Estimates, from a fitted model

Table. ML-estimated static dielectric constant.
NbGeGaO6 (#136), 28
YbSr2TaO6 (ytterbium strontium tantalum oxide), 26
Li0.9H0.1NbZnO4, 15
SbO2F, 12
NaAgGe4O9, 9
CaGe2N2O2, 10
BaNdAlO4 (barium neodymium aluminum oxide) (#139), 18
Ni3Sn2Br3N3O5, 7.0
Bi0.9Na0.1FeO3 (bismuth sodium iron oxide), 41
WBO4, 13
Ti2N2O, 43
Ba2HoTaNd0.0072Lu0.0108O6.04, 33
Al32Ir6Te21 (aluminum iridium telluride), 15
Ba2La0.95Nd0.05SbO6, 21
AgBC, 12
Ca4GaB3O10 (#8), 10
Sr4Tl3Pd2F15 (strontium thallium palladium fluoride), 7.9
NP, 10
Ca6ErGeB3S14, 12
Ca3In5Sb7 (calcium indium antimonide), 22
CoBr, 7.4
Li5NiO4 (lithium nickel oxide), 10
Ca4Gd0.99Y0.01B3O10, 11
Al0.95B0.05N, 10